Cu₂ZnGeTe₄(001) [I4̄] with a C(100) [Fd3̄m] overlayer / ML-r²SCAN+rVV10 (remark: this method failed a lab check) / ideal work of separation (W_sep) 2.21 J/m^2